Estimates, from a fitted model

ML-estimated volume modulus [gigapascals]:
Mo2O | 270
LaIn0.5Al0.5O3 | 160
ordered Sn0.5Ge0.5O2 | 220
Bi2F9Rb3 | 29
Si2Ru | 200
Fe25Mg21 | 80
H14Mg3Sr4 | 44
ClNa5O6 | 42
Tb4Fe2Ir2O13 | 180
Co4LaSb12 | 90
CP | 110
Fd-3m Na0.95Rb0.05CdZn2F7 | 76
R-3 Ca0.72Mg0.987Mn0.002Fe0.01C2.281O6 | 100
B0.67C0.08N0.92 | 65
CoFe4 | 160
AsPbSe3 | 35
CN2Na2 | 40
Fe2Ge9K | 67
R3m BiAs | 44
F-43m HgSe0.35Te0.65 | 47
Pm-3m HfAl0.31Fe2.69 | 170
Ho4O10Zn3 | 140
BGe3NaO8 | 80
F6NiTi | 20
Ge(Mo3O4)2 | 160
Nb4O12Zr | 160
Fe1.48Mg0.52SiO4 | 140
ScH4Si12 | 66
P0.99Ge0.01 | 24
CaDy2Ta2Br2O14 | 90
Sn0.96Ge0.04Se | 34
RuMo2 | 280